Surrogate-model predictions

## zinc-blende InP, Be occupying one In site with interstitial F as its nearest neighbour
surrogate HSE06 results
remark: shallow levels aren't counted
location of ε(-1/-2) above the valence band edge: 0.99 eV

## anatase (TiO2), nearest-neighbor pair of scandium at a titanium site and scandium in place of one titanium atom
surrogate HSE06 results
remark: shallow levels aren't counted
ε(+1/0) − E_V: 0.7 eV